1. amorphous La45Zr45Hf10 oxide: ML-r2SCAN+rVV10 (remark: a learned potential made the glass) density 6.2 g/cm³
2. Zr56Si21B8N15 glass (at.%): ML-r²SCAN (remark: a learned potential made the glass) density 5.8 g/cm³
3. P3Sb4 (I4/mmm): ML-r²SCAN formation energy 0.2 eV/atom
4. NaAgCdS2 (P3m1), temp. 300 K: ML-r2SCAN+rVV10 isotopically pure lattice thermal conductivity 0.8 W/(m K)
5. Cu2Fe3CrO8 (P-1): ML-r²SCAN electron effective mass 5 m_e
6. VMo2Se2S4 (P3m1), missing S atom (Va_S), at the defect's most favorable μ limit: ML-r2SCAN+rVV10 with HSE06 band edges (remark: further charges may be stable) formation energy with Fermi level in mid gap 1.8 eV
7. Mg2SiO4 (Pnma): ML-r²SCAN static dielectric constant 7
8. K2SiH2F4 (C2/m): ML-r²SCAN hole mass 6 m_e
9. C14H9BrN2 (P21): ML-r²SCAN hole mass 7 m_e
10. Mg8Zr8TeS7 (C2/m): ML-HSE predicted band gap 0.0 eV
11. MnZn12Ho3 (P4/mmm): ML-r²SCAN (remark: 4f levels left out) predicted band gap 0.0 eV
12. SrAl2SiO4(OH)4 (I41/a): ML-r²SCAN (remark: without LO-TO splitting) highest zone-center phonon 3742 cm-1
13. Y2Ru3Ge5 (P4/mnc): ML-HSE predicted band gap 0.0 eV
14. Hf2Te2S (C2): ML-r2SCAN+rVV10 bulk modulus 62 GPa
15. Cs4K6La5Ce5S20 (C2): ML-r2SCAN+rVV10 (remark: without LO-TO splitting) highest zone-center phonon 280 cm-1
16. Mo5Sn4 (P63/mcm), (10-11) surface: ML-r²SCAN adsorption energy of F by r2SCAN -1.3 eV